{"compound": "1T-TaSe₂ contact to 1L-BiOI", "method": "ML-r²SCAN+rVV10", "rigid work of separation [J m⁻²]": 0.24}
{"compound": "a-GeAlON (19.4 at.% Ge, 19.4 at.% Al, 47.7 at.% O and 13.5 at.% N)", "method": "ML-r²SCAN", "remark": "a learned potential made the glass", "energy of formation per atom [eV/atom]": -2.19}
{"compound": "CdTe", "space_group": "P63mc", "system": "Cr on Cd's site", "method": "ML-r²SCAN+rVV10 with HSE06 band edges", "remark": "further charges may be stable", "(0/−1) level relative to the valence band maximum [eV]": 1.33}
{"compound": "a-Te-Sb-Ge-S (20 at.% Sb, 11 at.% Ge and 6 at.% S, balance Te)", "method": "ML-r²SCAN with HSE06's shift", "remark": "a learned potential made the glass; this method failed a lab check", "estimated optical gap E_opt from Tauc extrapolation [eV]": 0.61}
{"compound": "(213̄0)-oriented SnGa₂Li surface", "space_group": "P6₃/mmc, #194", "method": "ML-PBEsol", "surface formation energy [J m⁻²]": 0.59}
{"compound": "Cu2ZnSiTe4", "space_group": "I-42m", "system": "Mg on Si's site", "method": "ML-r²SCAN+rVV10 with HSE06 band edges", "remark": "further charges may be stable", "(0/−1) level relative to the valence band maximum [eV]": 0.03}
{"compound": "a-SiWBON (22 at.% Si, 7.4 at.% W, 2.9 at.% B, 61.6 at.% O and 6.1 at.% N)", "method": "ML-r²SCAN", "remark": "a learned potential made the glass", "εs": 5.36}
{"compound": "CuZr₃V₃Si", "space_group": "Ia3̄, #206", "method": "ML-r²SCAN, quasi-harmonic to first order", "average linear CTE at 300 K (r2SCAN) [ppm/°C]": 9.0}
{"compound": "AlNbMg₂Si₈", "space_group": "P6/mmm, #191", "method": "ML-r²SCAN", "ωp [eV]": 4.83}
{"compound": "CaSrSi", "space_group": "Pnma, #62", "system": "La replacing Sr (La_Sr)", "method": "ML-HSE06", "remark": "further charges may be stable", "(+1/0) level relative to the valence band maximum [eV]": 0.85}
{"compound": "(100)-oriented VCr₄S₄ surface", "space_group": "I4/m, #87", "method": "ML-r²SCAN", "E_vac − EF [eV]": 4.23}
{"compound": "ZrTe₂ contact to 1L-WS₂", "method": "ML-r²SCAN+rVV10 with HSE06 band edges", "remark": "this method failed a lab check", "electron Schottky barrier [eV]": 1.19}
{"compound": "SrAu3Sb", "space_group": "Cmcm", "system": "(100) surface", "method": "an ML model of the study of adsorption in HSE06 (starting from r²SCAN's structures)", "HCOO adsorption energy (HSE06) [eV]": -2.00}
{"compound": "SnO₂(100) with a Bi(0001) overlayer", "method": "ML-r²SCAN+rVV10 with HSE06 band edges", "electron Schottky barrier [eV]": -0.63}
{"compound": "RbCu6Si3Te11Pb3", "space_group": "Pc", "method": "ML-r²SCAN+rVV10", "hole eff. mass [m_e]": 1.02}
{"compound": "C₄H₂N₂NiO₅Ru", "space_group": "P2₁, #4", "method": "ML-r²SCAN+rVV10", "hole eff. mass [m_e]": 8.8}
{"compound": "PbTiO₃/KNb₀.₅Sb₀.₅O₃ heterojunction, strained to NaSbO₃ (001)", "method": "an ML model of a dielectric-dependent hybrid+SOC", "remark": "this method failed a lab check", "band offset CBM(KNb₀.₅Sb₀.₅O₃) − CBM(PbTiO₃) [eV]": 0.94}
{"compound": "Sc2TaW5Re", "space_group": "I4mm", "system": "W migration by the interstitial mechanism, path: the easiest", "method": "ML-r²SCAN on a learned potential's paths", "migration barrier [eV]": 0.53}
{"compound": "Ti₂CCl₂ contact to 1L-MoTe₂", "method": "ML-r²SCAN+rVV10 with HSE06 band edges", "remark": "this method failed a lab check", "electron Schottky barrier [eV]": 0.96}
{"compound": "(001)-oriented SnMn₂S₄ surface", "space_group": "C222₁, #20", "method": "ML-r²SCAN", "O adsorption energy (r2SCAN) [eV]": 1.03}
{"compound": "amorphous Zn₀.₆Dy₀.₄O₀.₈₇P₀.₂₂ deposited on Ge", "method": "ML-r²SCAN with hybrid band edges", "remark": "a learned potential made the glass; this method failed a lab check; 4f levels left out", "conduction-band offset ΔEc (Zn₀.₆Dy₀.₄O₀.₈₇P₀.₂₂ minus Ge) [eV]": 1.41}
{"compound": "Al0.8125Ga0.1875As/In0.125Al0.875P on In0.25Ga0.75P(110)", "method": "ML-HSE06+SOC", "remark": "this method failed a lab check", "band offset VBM(Al₀.₈₁₂₅Ga₀.₁₈₇₅As) − VBM(In₀.₁₂₅Al₀.₈₇₅P) [eV]": 0.66}
{"compound": "Pd₃B on top of InAlAs₂(110)", "method": "ML-r²SCAN", "interfacial energy γ [J m⁻²]": 0.27}
{"compound": "C₉H₁₆O₄", "space_group": "P1̄, #2", "method": "ML-r²SCAN+rVV10", "formation enthalpy [eV/atom]": -0.38}